Estimates for ideal, clean interfaces

surrogate r2SCAN+rVV10 run on cubic SrTl (111)/trigonal BaMg2As2 (0001) stack (remark: this method failed a lab check: work of separation) finished: ideal work of separation = 0.96 J/m2
surrogate r2SCAN+rVV10 run on cubic Pd3Sn (111)/monoclinic TaTe2 (20-1) stack finished: ideal work of separation = 1.13 J/m2
surrogate r2SCAN+rVV10 run on tetragonal Cr5B3 (001)/cubic ZnS (100) stack (remark: this method failed a lab check: work of separation) finished: ideal work of separation = 3.25 J/m2
surrogate r2SCAN+rVV10 run on P-3m1 PtSe2(0001) on P42/mnm MnF2(100) (remark: this method failed a lab check: work of separation) finished: ideal work of separation = 0.29 J/m2
surrogate r2SCAN+rVV10 run on cubic RuAl (110)/monoclinic InTaO4 (010) stack (remark: this method failed a lab check: work of separation) finished: ideal work of separation = 1.87 J/m2
surrogate r2SCAN+rVV10 run on R-3m RbLaSe2(0001) on Pnma SrCaGe(100) finished: ideal work of separation = 0.53 J/m2
surrogate r2SCAN+rVV10 run on P4/nmm PrOI(001) on Pnma CuSbS2(001) finished: ideal work of separation = 0.21 J/m2
surrogate r2SCAN+rVV10 run on Cmcm Y3Ge4(001) on I4/mcm TlInTe2(100) (remark: this method failed a lab check: work of separation) finished: ideal work of separation = 0.92 J/m2
surrogate r2SCAN+rVV10 run on AuCu3-type TmIn3 (110)/tetragonal FeGa3 (101) stack (remark: this method failed a lab check: work of separation) finished: ideal work of separation = 2.33 J/m2
surrogate r2SCAN+rVV10 run on C-terminated antiperovskite-structured Ti3AlC (111) with a Bi (0001) overlayer (remark: this method has passed no lab check, and failed one on pairs that react) finished: ideal work of separation = 1.11 J/m2
surrogate r2SCAN+rVV10 run on orthorhombic AlTaO4 (010)/cubic CdTe (100) stack finished: ideal work of separation = 0.55 J/m2
surrogate r2SCAN+rVV10 run on monoclinic HfZrO4 (001) [ferroelectric hafnia (100)]/rhombohedral B (01-12) stack finished: ideal work of separation = 2.98 J/m2